Surrogate-model predictions

[surrogate HSE06] 4H-silicon carbide, antimony-silicon pair (SbC–SiC): pairing energy for n-type limit, E_F = E_c (energy cost of separating the pair) = -0.12 eV
[estimated HSE06] beta-silicon nitride (P63/m), zirconium-oxygen pair (Zr(Si)–O(i)): pairing energy for neutral pair from neutral constituents (energy cost of separating the pair) = 0.95 eV